This document contains no calculations or measurements, only machine-learned estimates of what each named method would give. Some random noise has been added.

The estimated r²SCAN+rVV10 relaxed interfacial work of separation for the Sn (100)/α-cristobalite-type SiO2 (111) interface with 12.4 atoms/nm² of zirconium (remark: this method failed a lab check: a work of adhesion's change between two substrates) is 2.12 J/m2.
Estimated DFT-r2SCAN puts the relaxed work of adhesion for the Ca (111)-on-TiN (110) interface carrying magnesium at 13.9 atoms per nm² (remark: not checked against measurements) at 1.7 J/m2.
If estimated r²SCAN+rVV10 is used for Cd (0001) on V-terminated SrVO3 (001) with an amount of hydrogen equivalent to 0.89 ML where the two meet (remark: this method has passed no lab check, and failed one on pairs that react), the resulting relaxed interfacial work of separation is about 0.27 J/m2.
For a layer of Au (001) on a substrate of IrO2 (100) with 9.4 atoms of oxygen per square nanometre sandwiched between them (remark: not checked against measurements), we find the estimated DFT-r2SCAN relaxed work of separation to be 1.5 J/m2.
Q: What is the estimated DFT-r2SCAN separation energy per unit area (after relaxation, impurity kept on the side that minimizes the energy) for an interface holding 7.9e14 atoms/cm² of chlorine between Cu (111) and B-terminated ReB2 (0001) (remark: not checked against measurements)? A: about 0.1 J/m2.
The impurity-modified work of separation for Ag (001) on tetragonal zirconia-type ZrO2 (101) with 8.1e14 sulfur atoms per square centimetre trapped beneath the film (remark: this method failed a lab check: a work of adhesion's change between two substrates), according to estimated r²SCAN+rVV10, is 0.39 J/m2.
The estimated DFT-r2SCAN functional places the work of separation (relaxed, with the impurity staying on whichever surface gives the lower energy) for Ag (111) on Sr2TiO4 (001) with 1.0e15 atoms/cm² of nitrogen between them (remark: not checked against measurements) at about 0.0 J/m2.
In estimated DFT-r2SCAN, the relaxed film-substrate work of separation associated with Pd (001) bonded to SnO2 (101) with 0.70 ML of hydrogen in between (remark: not checked against measurements) is 1.0 J/m2.
What does estimated r²SCAN+rVV10 give for the relaxed work of separation (cost per unit area of detaching the film, with the impurity on the more favourable face) of the Pt (111)-on-corundum-type Al2O3 (11-20) interface carrying 9.8 atoms/nm² of magnesium (remark: this method failed a lab check: a work of adhesion's change between two substrates)? 1.5 J/m2.
The predicted work of separation (relaxed separated slabs minus the joined interface, per unit area, with the impurity on its preferred side) for Al (001) bonded to β-gallia-type Ga2O3 (010) with 8.0e14 atoms/cm² of chlorine in between (remark: this method failed a lab check: a work of adhesion's change between two substrates), using estimated r²SCAN+rVV10, is 1.28 J/m2.
In the estimated DFT-r2SCAN description of the TiN (001)/HfC (001) interface with chlorine impurities at 7.0e14 cm⁻² (remark: not checked against measurements), the relaxed work of separation (cost per unit area of detaching the film, with the impurity on the more favourable face) is about 0.7 J/m2.
When Sr (111) on Al-terminated Ti2AlC (0001) with boron impurities at 9.6e14 cm⁻² between them (remark: this method has passed no lab check, and failed one on pairs that react) is treated with estimated r²SCAN+rVV10, the work of separation after relaxation is 2.2 J/m2.
Here the work of adhesion (energy per area to part the interface into relaxed surfaces, leaving the impurity where the energy is lower) for MoB (112) coated with CuAu (101), with fluorine at 13.0 atoms per nm² at the boundary (remark: not checked against measurements) is given by estimated DFT-r2SCAN as 0.4 J/m2.
The value we adopt for the estimated r²SCAN+rVV10 relaxed adhesion energy (work per area to split the interface, minimized over which surface keeps the impurity) of a film of Sn (100) on TiSi (001) with boron at a coverage of 1.25 ML at the interface (remark: this method has passed no lab check, and failed one on pairs that react) is 1.1 J/m2.
The estimated r²SCAN+rVV10 functional places the impurity-modified work of separation for the Au (111)/KCl (001) boundary decorated with an amount of sulfur equivalent to 3/4 ML (remark: this method failed a lab check: a work of adhesion's change between two substrates) at 0.3 J/m2.
The work of separation that estimated DFT-r2SCAN assigns to Ag (001) deposited over 2.6e14 atoms/cm² of fluorine on Ta-terminated ε-TaN-type TaN (0001) (remark: not checked against measurements) is about 1.9 J/m2.
